Surrogate-model predictions for real and hypothetical materials:

compound  symmetry  system  theory  remark  result
Be$_{2}$GeSiP$_{4}$  I-4  dysprosium substitutional on germanium  ML-r2SCAN with HSE06 band edges  further charges may be stable; 4f levels left out  ε(0/1-) − Ev 0.23 eV
amorphous Hf-Al-O-N (cation ratio Hf:Al = 75:25, N/(N+O) = 0.05)  -  -  ML-r2SCAN+rVV10  a learned potential made the glass  formation energy -3.51 eV per atom
K2SnCl6(100)/LiTaO3(11-20) heterointerface  -  -  ML-r2SCAN+rVV10 with HSE06 band edges  -  valence-band edge of K2SnCl6 above that of LiTaO3 0.33 eV
HoNiSb(110)/MoSe2(0001) heterointerface  -  -  ML-r2SCAN+rVV10 with HSE06 band edges  4f levels left out  valence-band edge of HoNiSb above that of MoSe2 0.84 eV
CaAgSF  Ibam  Ho_Ca  an ML model of the study of a defect (r2SCAN+rVV10, against HSE06's band edges)  further charges may be stable  E_form (mid-gap Fermi level, growth conditions favoring the defect) 0.90 eV
NaCuB2O6  P-421m  -  ML-r2SCAN  -  predicted band gap Eg 0.79 eV
Sr3Sc2Ge3O12  Ia-3d  -  ML-HSE06  -  high-frequency relative permittivity 3.36
Sr3Ti2O7  Pbcn  -  ML-r2SCAN  -  mh* 3.3 mₑ
MnPt6Cu5  P3m1  -  ML-r2SCAN  -  predicted band gap Eg 0.00 eV
VPt3 on Ga2AsP(001)  -  -  ML-r2SCAN  -  interface energy per unit area 0.50 J/m^2
ZrSnPd4S4  P2/m  (10-1) face  ML-r2SCAN  -  electron work function 4.99 eV
YScO3  Pnma  -  ML-r2SCAN  -  average linear thermal expansion coefficient at 300 K 7.6 ppm/K
Hg2As3P  Pc  -  ML-HSE06  -  predicted band gap Eg 0.58 eV
amorphous Ge–Te–Se (28 at.% Ge, 51 at.% Te and 21 at.% Se)  -  -  ML-r2SCAN with HSE06's shift  a learned potential made the glass; this method failed a lab check  predicted optical gap E_opt from Tauc extrapolation 0.77 eV
Ca4ZnO5  C2/m  (31-2) surface  an ML model of the study of adsorption in HSE06 (starting from r2SCAN's structures)  -  HSE06 adsorption energy of H2O -0.64 eV
amorphous Zn0.62Y0.19Si0.19Ox  -  -  ML-r2SCAN with HSE06's shift  a learned potential made the glass; this method failed a lab check  predicted optical gap E_opt from Tauc extrapolation 3.56 eV
amorphous Si0.56La0.38Ti0.06Ox  -  -  ML-r2SCAN  a learned potential made the glass  formation energy -3.27 eV per atom
ML MoS2 in contact with Fe(100)  -  -  ML-r2SCAN+rVV10 with HSE06 band edges  this method failed a lab check  Schottky barrier to the conduction band 0.55 eV
hexagonal La(0001)/LaGaO3(110) contact  -  -  ML-r2SCAN+rVV10 with HSE06 band edges  this method failed a lab check  Schottky barrier to the conduction band 1.45 eV
Sr2Ni18S15F5  P-4m2  -  ML-r2SCAN+rVV10  -  G 35.9 GPa
MgV5Cu5O16  P1  -  ML-r2SCAN+U and HSE06  -  total (electronic + ionic) dielectric constant 15.4
Sr8MgScZn3In3O20  P21  at 300 K  ML-r2SCAN+U  -  κ_lat without phonon-isotope scattering 1.91 W m-1 K-1
ScPt3 on AlP(001)  -  -  ML-r2SCAN  -  interface energy per unit area 0.51 J/m^2
ZnMnCr4Se8  F-43m  -  ML-HSE06  -  high-frequency relative permittivity 8.9
Li(110) coating on ZrO2-terminated BaZrO3(001)  -  -  ML-r2SCAN+rVV10 with HSE06 band edges  -  Schottky barrier to the conduction band 0.18 eV
largely disordered PbTa gate electrode on ZrO2  -  -  ML-r2SCAN  a learned potential made the glass; this method failed a lab check  WF_eff 3.93 eV
Nb3Te on In2AsP(110)  -  -  ML-r2SCAN with HSE06 band edges  this method failed a lab check  Schottky barrier to the conduction band -0.01 eV
Al5C3N  P63/mmc  P on C's site  ML-r2SCAN with HSE06 band edges  further charges may be stable  ε(1+/0) − Ev 2.29 eV
SnY4As3  R3m  -  ML-r2SCAN  -  G 41.7 GPa
amorphous Si-Zr-O-N (cation ratio Si:Zr = 93:7, N/(N+O) = 0.06)  -  -  ML-r2SCAN with HSE06's shift  a learned potential made the glass; this method failed a lab check  predicted optical gap E_opt from Tauc extrapolation 5.64 eV
In0.5625Al0.0625Ga0.375As/AlAs heterostructure, pseudomorphic on In0.5625Ga0.4375P(110)  -  -  ML-HSE06 + SOC  this method failed a lab check  conduction-band edge of AlAs above that of In0.5625Al0.0625Ga0.375As 0.44 eV
Ta5Ni2Au3Se9  P-3m1  -  ML-HSE06  -  predicted band gap Eg 0.00 eV